The ML-estimated modulus of rigidity of monoclinic ZrBr2 (zirconium dibromide) [P2_1/c] is on the order of 25.2 gigapascals.